Approximate values from a learned model for known or invented materials:

When the MoN (10−10)–CuAu (101) interface is calculated with ML-r2SCAN+rVV10 (remark: this method failed a lab check), the work of interfacial separation per unit area is 1.97 J m-2.

When BaPt2O4 [I41/a, tetragonal] is calculated with ML-r²SCAN, the ωp is 1.88 eV.

We ran ML-r2SCAN+rVV10 on B0.341C0.659:H glass (18 at.% H, mass density 3.063 g cm⁻³) (remark: a learned potential made the glass) and found that its Young modulus is 611 GPa.

We ran ML-r²SCAN on BeIn2Te4 [I-4] and found that its total (electronic + ionic) dielectric constant is 11.5.

We ran ML-r2SCAN+rVV10 on bilayer NbPd2Se2 (remark: this method failed a lab check) and found that its separation work is 0.404 J m-2.

We ran ML-r2SCAN with HSE06 band edges on a P dopant on a Si site (P_{Si}) in CrSi2 (chromium disilicide) [P6222, hexagonal] (under the most favorable growth conditions for the defect) (remark: further charges may be stable) and found that its defect formation energy at mid-gap is 1.13 eV.

When cubic CdF2 (111) on a monoclinic Ba2TiO4 (10-1) substrate is calculated with ML-r2SCAN+rVV10 (remark: this method failed a lab check), the interface separation energy is 1.12 J m-2.

We ran ML-r2SCAN+rVV10 on zinc tin gallium oxide glass (Sn/(Zn+Sn+Ga) = 0.31, Ga/(Zn+Sn+Ga) = 0.23) (remark: a learned potential made the glass) and found that its ΔEf is -1.74 eV per atom.

When Nb2Sc2GaBi [I-42d, tetragonal] is calculated with ML-r²SCAN, the predicted band gap is 0.00 eV.

We ran ML-DD-RSH-CAM on V on Ti's site in BaTi4O9 [Pmmn] (remark: further charges may be stable) and found that its (+1/0) level relative to the valence band maximum is 2.26 eV.

When the BaO-terminated BaZrO3 (001)–CoAl (110) interface is calculated with ML-r2SCAN+rVV10 (remark: this method failed a lab check), the work of interfacial separation per unit area is 0.85 J m-2.

We ran ML-r²SCAN on the (001) surface of BaPb2O3 [Pnma, orthorhombic] and found that its VBM depth below vacuum is 4.23 eV.

We ran ML-r²SCAN on AuTc in contact with SiO2 (remark: a learned potential made the glass) and found that its unrelaxed interfacial separation energy per unit area is 0.10 J m-2.

When PbMnO4 [Pnnm, orthorhombic] is calculated with ML-r²SCAN, the r2SCAN electronic dielectric constant is 8.5.

We ran an ML model of a dielectric-dependent hybrid + SOC on LaAl0.25Sc0.75O3/PbSnO3 on LaScO3(001) (remark: this method failed a lab check) and found that its conduction-band edge of PbSnO3 above that of LaAl0.25Sc0.75O3 is -2.62 eV.

We ran ML-r2SCAN+rVV10 on Pt33Hf31 [Fm-3m, cubic] and found that its shear modulus is 53 GPa.